| Formula | Method | Mass density (ρ) [g/cc] |
|---|---|---|
| amorphous Ge41Se39Te20 | an ML model of a learned potential | 4.73 |
| amorphous Al74Mg18Si8 oxide | an ML model of a learned potential | 2.84 |
| a-Si11Te7Se30S52 | an ML model of a learned potential | 2.85 |
| a-(MgO)0.69(SiO2)0.31 | an ML model of a learned potential | 2.81 |
| a-Ga14Si20Te51S15 | an ML model of a learned potential | 4.16 |
| amorphous Ga13S87 | an ML model of a learned potential | 2.29 |
| a-Si0.55Ti0.35Y0.1O0.975N0.65 | an ML model of a learned potential | 3.52 |
| amorphous Ge43As5Se52 | an ML model of a learned potential | 4.56 |
| a-Si0.87Sc0.1Al0.03O1.2N0.49 | an ML model of a learned potential | 2.63 |
| a-Ga71Si7Sb17Te5 | an ML model of a learned potential | 4.99 |
| a-TaO1.608N0.595 | an ML model of a learned potential | 6.09 |
| amorphous Ge18As13Te53Se16 | an ML model of a learned potential | 5.03 |
| a-Sb12Se30S58 | an ML model of a learned potential | 3.27 |
| amorphous Sb23Si8Se60Te9 | an ML model of a learned potential | 4.72 |
| a-Ge23Te57S20 | an ML model of a learned potential | 4.72 |
| a-Si0.5Y0.39Ta0.11O0.969N0.594 | an ML model of a learned potential | 4.57 |